A fitted model's guesses for known or invented materials.

ML-r²SCAN run on Sb4S3O3 (space group P21/c) finished: electronic dielectric permittivity ε_el (r2SCAN meta-GGA) = 7.5
ML-r2SCAN+rVV10, without spin-orbit coupling, over all directions run on SrTeSe3 (space group Pna2_1) finished: electron effective mass m* = 0.5 m0
ML-r2SCAN+rVV10 run on GaAlS3 (space group Cmc2_1) finished: formation energy from the elements = -1.1 eV atom⁻¹
an ML model of a dielectric-dependent hybrid+SOC run on β-AlIn0.5Ga0.5O3/β-In0.25Ga1.75O3 on β-Al0.25In0.25Ga1.5O3(−201) (remark: this method failed a lab check) finished: valence band offset of β-AlIn0.5Ga0.5O3 with respect to β-In0.25Ga1.75O3 = 0.1 eV